Estimates, from a fitted model

ML-estimated ε_∞:
SbN 10.3
Cs7Ho4Br19 3.02
Ni3Te6Ru2O18 4.80
LiSn2H5 5.3
P0.1As0.9S 6.6
CaGd2O4 4.16
CsBiO2 [R-3m] 3.76
Ba4Sb0.75As1.85 9.5